crystal, space group, case, theory, defect formation energy [eV]
ordered Mg0.2Cd0.8S, "I-4m2, #119", "neutral sulfur monovacancy (V_S), S-rich limit", ML-r²SCAN+rVV10, 3.04
NbCoPt, "Pnma, #62", "neutral cobalt monovacancy (V_Co), Co-rich limit", ML-r2SCAN meta-GGA, 1.40
KRhO2, "R-3m, #166", "neutral potassium monovacancy (V_K), K-rich limit", ML-r2SCAN meta-GGA, 1.99
niobyl phosphate, "P4/n, #85", "neutral oxygen monovacancy (V_O), O-rich limit", ML-HSE06 hybrid DFT, 4.71